{"formula": "ZnBeSiO4", "sg": "R3", "xc": "ML-r²SCAN shifted to the HSE06 gap", "optical birefringence (λ → ∞)": 0.0112}
{"formula": "V2Pd3Se8", "sg": "Pbam", "xc": "ML-r²SCAN shifted to the HSE06 gap", "optical birefringence (λ → ∞)": 0.250}
{"formula": "Li2CS3", "sg": "C2/c", "xc": "ML-r²SCAN shifted to the HSE06 gap", "optical birefringence (λ → ∞)": 0.52}
{"formula": "Rb3ScBiSBr7", "sg": "P-1", "xc": "ML-r²SCAN+rVV10 shifted to the HSE06 gap", "optical birefringence (λ → ∞)": 0.065}
{"formula": "RbPrSiSe4", "sg": "P2_1", "xc": "ML-r²SCAN+rVV10 shifted to the HSE06 gap", "optical birefringence (λ → ∞)": 0.101}
{"formula": "NaSb2O4(PO4)", "sg": "C2/c", "xc": "ML-r²SCAN shifted to the HSE06 gap", "optical birefringence (λ → ∞)": 0.033}
{"formula": "Tl2HgI2F2", "sg": "C2/m", "xc": "ML-r²SCAN+rVV10 shifted to the HSE06 gap", "optical birefringence (λ → ∞)": 0.268}
{"formula": "ScSn7As3Pt7S13", "sg": "R3m", "xc": "ML-r²SCAN+rVV10 shifted to the HSE06 gap", "optical birefringence (λ → ∞)": 0.104}
{"formula": "In4SnTe7", "sg": "Pmn2_1", "xc": "ML-r²SCAN+rVV10 shifted to the HSE06 gap", "optical birefringence (λ → ∞)": 0.106}
{"formula": "Y7FeF12", "sg": "R-3", "xc": "ML-r²SCAN+rVV10 shifted to the HSE06 gap", "optical birefringence (λ → ∞)": 0.52}
{"formula": "CsCaI3", "sg": "Cmcm", "xc": "ML-r²SCAN shifted to the HSE06 gap + SOC", "optical birefringence (λ → ∞)": 0.0085}
{"formula": "BaGa4O7", "sg": "C2/c", "xc": "ML-r²SCAN shifted to the HSE06 gap", "optical birefringence (λ → ∞)": 0.0271}
{"formula": "Fr2HgPdF6", "sg": "C2/m", "xc": "ML-r²SCAN+rVV10 shifted to the HSE06 gap", "optical birefringence (λ → ∞)": 0.082}
{"formula": "ZnCo2TeO6", "sg": "C2/c", "xc": "ML-r²SCAN shifted to the HSE06 gap", "optical birefringence (λ → ∞)": 0.097}
{"formula": "Sr2Sb2As2Pb3O16", "sg": "P1", "xc": "ML-r²SCAN shifted to the HSE06 gap", "optical birefringence (λ → ∞)": 0.038}
{"formula": "SrZn2WN4", "sg": "Pbca", "xc": "ML-r²SCAN shifted to the HSE06 gap", "optical birefringence (λ → ∞)": 0.043}
{"formula": "Zn2PtS4", "sg": "Imma", "xc": "ML-r²SCAN shifted to the HSE06 gap", "optical birefringence (λ → ∞)": 0.171}
{"formula": "MgVCoSe3S3", "sg": "P-1", "xc": "ML-r²SCAN+rVV10 shifted to the HSE06 gap", "optical birefringence (λ → ∞)": 0.52}
{"formula": "TaOF3", "sg": "Cmcm", "xc": "ML-r²SCAN+rVV10 shifted to the HSE06 gap", "optical birefringence (λ → ∞)": 0.170}
{"formula": "Sr6Rh2AsI3", "sg": "C2/m", "xc": "ML-r²SCAN+rVV10 shifted to the HSE06 gap", "optical birefringence (λ → ∞)": 0.172}
{"formula": "LiUI4Cl2", "sg": "C2", "xc": "ML-r²SCAN+rVV10 shifted to the HSE06 gap", "optical birefringence (λ → ∞)": 0.206}
{"formula": "BiMnSe2Cl", "sg": "Pnma", "xc": "ML-r²SCAN shifted to the HSE06 gap", "optical birefringence (λ → ∞)": 0.264}
{"formula": "CsTi2F7", "sg": "Cmmm", "xc": "ML-r²SCAN+U shifted to the HSE06 gap", "optical birefringence (λ → ∞)": 0.032}
{"formula": "K2Ge7PdSe9O7", "sg": "P3m1", "xc": "ML-r²SCAN+rVV10 shifted to the HSE06 gap", "optical birefringence (λ → ∞)": 0.194}
{"formula": "C15Li16O2", "sg": "P2_1", "xc": "ML-r²SCAN+rVV10 shifted to the HSE06 gap", "optical birefringence (λ → ∞)": 0.30}
{"formula": "CsLaP2S6", "sg": "P21/c", "xc": "ML-r²SCAN shifted to the HSE06 gap", "optical birefringence (λ → ∞)": 0.094}
{"formula": "Zn2GaAsO6", "sg": "Cmcm", "xc": "ML-r²SCAN+U shifted to the HSE06 gap", "optical birefringence (λ → ∞)": 0.038}
{"formula": "PdAsO4", "sg": "C2/c", "xc": "ML-r²SCAN shifted to the HSE06 gap", "optical birefringence (λ → ∞)": 0.31}
{"formula": "Ac2Cu2O5", "sg": "C2/m", "xc": "ML-r²SCAN shifted to the HSE06 gap", "optical birefringence (λ → ∞)": 0.67}
{"formula": "Sc2Zn3In18Sn3N26", "sg": "P2_1", "xc": "ML-r²SCAN+rVV10 shifted to the HSE06 gap", "optical birefringence (λ → ∞)": 0.0143}
{"formula": "Zn2Sn2As3P", "sg": "C2", "xc": "ML-r²SCAN shifted to the HSE06 gap", "optical birefringence (λ → ∞)": 0.056}
{"formula": "MgBe6C2N2", "sg": "R-3m", "xc": "ML-r²SCAN shifted to the HSE06 gap", "optical birefringence (λ → ∞)": 0.170}